Estimated by a model fitted to DFT

Q: What does surrogate HSE give for Pd on Si's site next to interstitial Na in 3C-SiC (space group F-43m)?
A: The complex binding energy (energy cost of separating the pair) for Pd_Si′ + Na_i^{•} → (Pd_Si-Na_i)^{×} is 0.82 eV.

Task: estimate the ML-HSE result for the (Ta_Hf + Sc_Hf) complex in baddeleyite-type HfO2.
Answer: complex binding energy (energy cost of separating the pair) for Sc_Hf′ + Ta_Hf′ → (Sc_Hf-Ta_Hf)′′ -0.15 eV

Q: What does surrogate HSE give for the (V_Al + Sn_Al) complex in alpha-Al2O3 (remark: shallow levels aren't counted)?
A: The (+2/+1) thermodynamic transition level above the valence band edge is 0.56 eV.

Q: What does ML-estimated HSE give for the (Na_i + Pd_Si) complex in diamond cubic Si?
A: The complex binding energy (energy cost of separating the pair) for Pd_Si′ + Na_i^{•} → (Pd_Si-Na_i)^{×} is 0.57 eV.